Surrogate-model predictions for known or invented materials (not calculations)

* Ge<sub>0.3</sub>Sb<sub>0.31</sub>Se<sub>0.39</sub> glass: ML-r²SCAN+rVV10 (remark: a learned potential made the glass) formation energy relative to the pure elements -0.05 eV/atom
* glassy Co<sub>0.43</sub>Fe<sub>0.31</sub>B<sub>0.26</sub>: ML-r2SCAN (remark: a learned potential made the glass) formation energy relative to the pure elements -0.01 eV/atom